ML-r²SCAN+rVV10 gives KBaS4 [P21/c] a predicted direct-gap volume deformation potential aV of 0.7 eV.